Estimates, from a fitted model

# ML-estimated mean atomic volume [Å³ per atom]; ML-estimated Debye temperature Θ_D [kelvins]; ML-estimated thermal conductivity [W m⁻¹ K⁻¹]; ML-estimated heat of formation [eV/atom]
VSbH2F10, 13.0 240 1.0 -2.30
RbLiCr2O7, 15.7 260 1.5 -1.93
CdInGaTe4, 33 180 1.3 -0.45
Mn2H6S6IN9, 15.3 230 2.2 0.03
KMnI2Br4O, 33 120 0.59 -0.89
Tl4GeTe3, 31 120 0.47 -0.26
SrGdFeNiO5, 12.2 410 3.3 -2.55
Co3(SO3)3H2O, 11.6 400 2.5 -1.32
Al3P4O14, 13.1 510 4.3 -2.93
Tb4SiI6, 35 150 0.64 -1.47
Pb2Si0.04Sn0.96SbO6.5, 14.0 310 1.8 -1.59
AgBr13HgPb8Se3, 30 130 0.31 -0.77
ZrSeCl3, 26 190 1.6 -1.81
Li2O7P2Sr, 12.4 470 1.7 -2.88
Al4CoTb, 17.0 460 16 -0.52
Nb2AlPIr2 (space group I-42d), 15.7 320 6.2 -0.81
CoAs2Se2Cl3S7, 25 190 1.3 -0.32
CsCe2Ag3Se5, 27 180 0.62 -1.31
Ce2P3Ru, 20 320 2.5 -1.30
Co2S, 12.2 420 4.1 -0.32
GaTeBr8, 35 110 0.68 -0.62
Rb11LiCo7BO21, 17.8 240 1.3 -1.54
SrMn2Fe2O8, 11.6 440 3.3 -2.07
Na2PtC4I2N4, 21 170 1.6 -0.13